| Crystal | Space group | Method | Least unscreened plasma energy over polarisations [eV] |
|---|---|---|---|
| Nb₅Br | Cm, no. 8 | ML-r²SCAN | 2.63 |
| Sn4BiAs5 | I4/mmm | ML-r²SCAN | 7.72 |
| Ga₃Cu₄Si₄ | Immm, no. 71 | ML-r²SCAN | 4.19 |
| NiPtNbAs | Pmmm, no. 47 | ML-r²SCAN | 3.48 |
| Hf₄CuSnBi₂ | P6̄m2, no. 187 | ML-r²SCAN | 2.25 |
| MgAlSn2Mo4 | R-3m | ML-r²SCAN | 2.92 |
| W2Ru5Pt | Amm2 | ML-r²SCAN | 4.28 |
| Zr6ScP2N3 | R-3m | ML-r²SCAN | 2.28 |